Estimates, from a fitted model

ML-estimated phononic thermal conductivity [W/(m K)]:
LiK2Sb is 1.0
SiBO3 is 26
Tm2B2Rh5 is 5.7
Zr2Ho0.4C0.6S is 8
K0.99Rb0.01Ga2Au3 (Pnma) is 1.1
FePSe4 (C2/m) is 2.6
Ba0.7Sr0.3Zn2P2 (P-3m1) is 2.9
Mg2GeSiCs4 (I-4) is 0.54
CoGeTe3 (R-3) is 2.1
CrLiSe2 is 2.0
Ni2MgGeTe4 (I-42m) is 2.1
LuBSn is 9
Kr0.92Sc0.08 is 1.4
Fe2.6Ni0.4P is 4.7
Ba0.893Nd0.047Fe4Si12.08 is 6.0
SnZnCs2Te4 is 0.48
Ag3S6Sb7Te6 is 0.54
ZrPIr is 12
PbS0.07Se0.93 is 1.5
InMg3Sb3 is 1.5
PtMoTi is 7.9
ZrCo0.93Ir0.07Sb is 11
Dy0.57Ho0.43Al6Sn6 is 2.1
AlGaTe2 is 2.6
Er4Ir13B9 is 10
ZnRb2SiSe4 is 0.75
AgCs2As is 0.59
Hf0.97Ge0.03Te is 5.8
CuZnP is 2.1
NRu3 is 8
ZrGaCo2 is 14
Cu3RhP7 is 4.0